Estimates for ideal, clean interfaces

crystal; method; remark; result
ScRh3(110) (Pm-3m)/Hf3Al3C5(0001) (P63/mmc) interface; ML-predicted r2SCAN+rVV10; -; work per unit area to separate the interface into two free surfaces 4.3 J/m^2
TbAs(100) (Fm-3m)/Hf3Te2(001) (I4/mmm) interface; ML-predicted r2SCAN+rVV10; -; work per unit area to separate the interface into two free surfaces 0.4 J/m^2
Pm-3m HoTl(111) on F-43m AlSb(110); ML-predicted r2SCAN+rVV10; this method failed a lab check: work of separation; work per unit area to separate the interface into two free surfaces 1.5 J/m^2
Fm-3m Ir(111) on I4/mmm Pt2Si(101); ML-predicted r2SCAN+rVV10; -; work per unit area to separate the interface into two free surfaces 3.4 J/m^2
MnPt(001) (P4/mmm)/CsCl(110) (Pm-3m) interface; ML-predicted r2SCAN+rVV10; this method failed a lab check: work of separation; work per unit area to separate the interface into two free surfaces 0.4 J/m^2
Ni3P(100) (I-4)/LaMg3(110) (Fm-3m) interface; ML-predicted r2SCAN+rVV10; -; work per unit area to separate the interface into two free surfaces 3 J/m^2
ZrTe2(0001) (P-3m1)/SrSnO3(010) (Pnma) interface; ML-predicted r2SCAN+rVV10; this method failed a lab check: work of separation; work per unit area to separate the interface into two free surfaces 0.4 J/m^2
Ti3Al(0001) (P63/mmc)/Ta2Ni(110) (I4/mcm) interface; ML-predicted r2SCAN+rVV10; -; work per unit area to separate the interface into two free surfaces 5 J/m^2
HfRu(100) (Pm-3m)/Co2MnGe(110) (Fm-3m) interface; ML-predicted r2SCAN+rVV10; -; work per unit area to separate the interface into two free surfaces 4.4 J/m^2
Pt(110) (Fm-3m)/Cu2S(100) (P43212) interface; ML-predicted r2SCAN+rVV10; this method failed a lab check: work of separation; work per unit area to separate the interface into two free surfaces 2.2 J/m^2
Cd(0001)/Si-terminated V3Si(111); ML-predicted r2SCAN+rVV10; this method has passed no lab check, and failed one on pairs that react; reversible work per unit area to separate the interface into two free surfaces 1.8 J/m^2
V3Si(100) (Pm-3n)/Na(100) (Im-3m) interface; ML-predicted r2SCAN+rVV10; -; work per unit area to separate the interface into two free surfaces 1.3 J/m^2
ScNi2(100) (Fd-3m)/TaNi3(010) (Pmmn) interface; ML-predicted r2SCAN+rVV10; -; work per unit area to separate the interface into two free surfaces 4.3 J/m^2
NiAl(110)/B-terminated ScB2(0001); ML-predicted r2SCAN+rVV10; this method has passed no lab check, and failed one on pairs that react; reversible work per unit area to separate the interface into two free surfaces 4.1 J/m^2
ZrMo2(110) (Fd-3m)/CdTe(110) (F-43m) interface; ML-predicted r2SCAN+rVV10; this method failed a lab check: work of separation; work per unit area to separate the interface into two free surfaces 2.1 J/m^2
P4/mmm CoPt(001) on P-3m1 PtSe2(0001); ML-predicted r2SCAN+rVV10; -; work per unit area to separate the interface into two free surfaces 1.9 J/m^2